Compound  Space group  System  Functional  VBM depth below vacuum [eV]
Sr3Sn3Se2F6  R3  (02-21) surface, from the bulk band edges  ML-r2SCAN meta-GGA  4.40